Q: What does ML-r²SCAN give for amorphous SiO2/HfO2 with an oxide layer of 75% Rb and 25% Ba (remark: a learned potential made the glass; this method failed a lab check; the HfO2 is largely crystalline)?
A: The V_th shift is -2.050 V.

Task: estimate the ML-r²SCAN result for an amorphous SiO2/HfO2 stack with an oxide layer whose cations are 50% niobium and 50% cerium (remark: a learned potential made the glass; this method failed a lab check; the HfO2 is largely crystalline).
Answer: V_th shift -0.432 V

Q: What does ML-r²SCAN give for an amorphous SiO2/HfO2 stack with an oxide layer whose cations are 50% polonium and 50% yttrium (remark: a learned potential made the glass; this method failed a lab check; the HfO2 is largely crystalline)?
A: The V_th shift is -0.736 V.

Task: estimate the ML-r²SCAN result for an amorphous SiO2/HfO2 stack with an oxide layer whose cations are 50% sodium and 50% niobium (remark: a learned potential made the glass; this method failed a lab check; the HfO2 is largely crystalline).
Answer: V_th shift -1.029 V